Estimated by a model fitted to DFT

## Fm-3m Rh(111) on a P4/nmm CaHI(001) substrate
ML-predicted r²SCAN+rVV10 results
remark: this method failed a lab check: work of separation
work of separation: 0.62 J/m²

## R-3m Ba3As2O8(0001) on P63/mmc BaAgSb(0001)
ML-predicted r²SCAN+rVV10 results
work of separation: 0.71 J/m²